{"formula": "crystalline AgSc–amorphous HfO2 interface, with 4.5 interfacial O atoms per nm²", "xc": "ML-r²SCAN", "remark": "a learned potential made the glass; this method failed a lab check", "EWF [eV]": 3.52}
{"formula": "largely disordered BeTa–amorphous HfO2 interface", "xc": "ML-r²SCAN", "remark": "a learned potential made the glass; this method failed a lab check", "EWF [eV]": 3.69}
{"formula": "largely disordered Lu3Ir on amorphous Al2O3 with 2 O/nm² between them", "xc": "ML-r²SCAN", "remark": "a learned potential made the glass; this method failed a lab check", "EWF [eV]": 3.29}
{"formula": "Ta3Rh on amorphous ZrO2", "xc": "ML-r²SCAN", "remark": "a learned potential made the glass; this method failed a lab check", "EWF [eV]": 3.97}